Estimates, from a fitted model

NaMgP is associated with an ML-estimated direct bandgap of 2.45 electron volts.